Values estimated by a neural network for possibly hypothetical materials (not simulated directly)

With ML-r2SCAN+rVV10, we obtain for rhombohedral Sb(0001) on top of fcc Cu(110), coincidence cell 3 (remark: this method failed a lab check) a work per unit area to separate the interface into two free surfaces of 1.59 J/m^2.
With ML-r2SCAN+rVV10, we obtain for cubic ScSb(100) on top of cubic YPt3(100) (remark: this method failed a lab check) a work per unit area to separate the interface into two free surfaces of 3.04 J/m^2.
Calculations on F-43m BP(110) on Fm-3m GeTe(100) with ML-r2SCAN+rVV10 (remark: this method failed a lab check) yield a work per unit area to separate the interface into two free surfaces of 1.02 J/m^2.
With ML-r2SCAN+rVV10, we obtain for tetragonal SrO2(001) on top of tetragonal BaWO4(001) (remark: this method failed a lab check) a work per unit area to separate the interface into two free surfaces of 0.54 J/m^2.